Surrogate-model predictions

ML-r²SCAN+rVV10 run on TiSi-terminated Ti5Si3 (10−11)–CoAl (110) interface (remark: this method has passed no lab check, and failed one on pairs that react) finished: work of separation W_sep = 3.44 J/m2
ML-r²SCAN+rVV10 run on ScB2 (10-11) [P6/mmm] on Pd13Te3 (111) [Fd-3m] finished: work of separation W_sep = 3.58 J/m2
ML-r²SCAN+rVV10 run on TeO3 (01-12) [R-3c] on Zn2PN3 (100) [Cmc21] finished: work of separation W_sep = 2.22 J/m2
ML-r²SCAN+rVV10 run on CdS (10-10) [P63mc] on LaBr3 (10-10) [P63/m] finished: work of separation W_sep = 0.26 J/m2
ML-r²SCAN+rVV10 run on Nd (0001) [P63/mmc] on TaN (100) [Fm-3m] finished: work of separation W_sep = 2.24 J/m2
ML-r²SCAN+rVV10 run on PdS2 (001) [Pbca] on LaCuOS (001) [P4/nmm] finished: work of separation W_sep = 1.04 J/m2
ML-r²SCAN+rVV10 run on Rh (111) [Fm-3m] on Cu2GeTe3 (101) [Imm2] finished: work of separation W_sep = 2.46 J/m2
ML-r²SCAN+rVV10 run on Ta5Si3 (110) [I4/mcm] on Nb3Se4 (10-10) [P63/m] finished: work of separation W_sep = 2.23 J/m2
ML-r²SCAN+rVV10 run on P21/c Sr2B2O5(001) on Pnma GdAlO3(100) finished: work of separation W_sep = 1.73 J/m2
ML-r²SCAN+rVV10 run on TbMg (100) [Pm-3m] on Cu2ZnGeTe4 (001) [I-4] (remark: this method failed a lab check: work of separation) finished: work of separation W_sep = 2.79 J/m2
ML-r²SCAN+rVV10 run on Pm-3m KZnF3(100) on C2/c Ba2ZnO3(001) finished: work of separation W_sep = 1.46 J/m2
ML-r²SCAN+rVV10 run on IrO2 (101) [P42/mnm] on MgO2H2 (0001) [P-3m1] (remark: this method failed a lab check: work of separation) finished: work of separation W_sep = 0.52 J/m2